ML estimates (not simulated directly).

formula, symmetry, case, method, remark, result
Cu5Al, C2/m, -, ML-r²SCAN, -, predicted bandgap 0.00 eV
La2RuWO6, P2_1/c, "neutral missing O atom, O-rich", ML-r²SCAN, -, E_f 4.77 eV
amorphous 55ZrO2-23TiO2-22HfO2 (mol%), -, -, ML-r²SCAN with HSE06's shift, a learned potential made the glass; this method failed a lab check, predicted Tauc gap energy ET 4.39 eV
MoPt2Si3 in contact with zinc oxide (0001), -, -, ML-r²SCAN with HSE06 band edges, this method failed a lab check, Schottky barrier height for electrons -0.69 eV
K3NaTlInI6, C2/m, -, ML-r²SCAN+rVV10, -, hole effective mass 2.34 m₀
ruthenium(0001) bonded to sodium fluoride (001), -, -, ML-r²SCAN+rVV10, this method failed a lab check, work of interfacial separation per unit area 0.44 J m⁻²
nickel disilicide in contact with AlGaSb2(110), -, -, ML-r²SCAN, -, interfacial energy 0.83 J m⁻²
LaIr2 in contact with AlGaN2(000-1), -, -, ML-r²SCAN with HSE06 band edges, this method failed a lab check, Schottky barrier height for electrons 2.43 eV
single-layer tungsten diselenide contacted by chromium disulfide, -, -, ML-r²SCAN+rVV10 with HSE06 band edges, this method failed a lab check, Schottky barrier height for electrons 1.69 eV
CsNa7MgCo2O7, P-1, -, ML-r²SCAN+U, without LO-TO splitting, highest Γ-point phonon frequency 645 1/cm
Ba2HgAs2(131), Cmc2_1, from the bulk band edges, ML-HSE06, -, IP 3.21 eV
NaTlZnF6, C2/c, -, ML-r²SCAN+U, -, hole effective mass 11.5 m₀
a-P7S75Ti18, -, -, ML-r²SCAN+rVV10, a learned potential made the glass, energy of formation -0.58 eV/atom
"F-43m BAs(110) on F-43m GaSb(100), fit 2", -, -, ML-r²SCAN+rVV10 with HSE06 band edges, -, valence band lineup (BAs measured from GaSb) -0.37 eV
Cu2GaCrO4, C2/m, temperature: 300, ML-r²SCAN, -, "average lattice thermal conductivity κL at 300 K without isotope scattering (Boltzmann transport equation, r2SCAN) 37 W/mK"
Cs2TeSe2, P4_3, -, ML-HSE06, -, predicted bandgap 1.88 eV
amorphous 37.9Al2O3-31.7SiO2-30.3HfO2 (mol%), -, -, ML-r²SCAN+rVV10, a learned potential made the glass, elastic modulus (E) 127 GPa
Fm-3m Al(100) on R-3c LaAlO3(0001), -, -, ML-r²SCAN+rVV10 with HSE06 band edges, this method failed a lab check, Schottky barrier height for electrons 0.80 eV
Pt7Cu in contact with gallium antimonide (100), -, -, ML-r²SCAN with HSE06 band edges, this method failed a lab check, Schottky barrier height for electrons 0.44 eV
Cu2MgSiTe4, I-42m, -, ML-r²SCAN+rVV10, -, "average lattice thermal conductivity κL at 300 K without isotope scattering (Boltzmann transport equation, r2SCAN) 6.3 W/mK"
Fd-3m LaPt2(111) on Fm-3m PbS(110), -, -, ML-r²SCAN+rVV10 with HSE06 band edges, this method failed a lab check, Schottky barrier height for electrons -0.16 eV
monolayer WSe2 on TaS2, -, -, ML-r²SCAN+rVV10 with HSE06 band edges, this method failed a lab check, Schottky barrier height for electrons 1.94 eV
ZnSnS, I4_1md, "S_i diffusion, path: the easiest", ML-r²SCAN+rVV10 on a learned potential's paths, -, barrier height for migration 0.57 eV
titanium dioxide (110) [P4_2/mnm]/tetragonal MgAs4(100) junction, -, -, ML-r²SCAN+rVV10 with HSE06 band edges, -, valence band lineup (TiO2 measured from MgAs4) -2.69 eV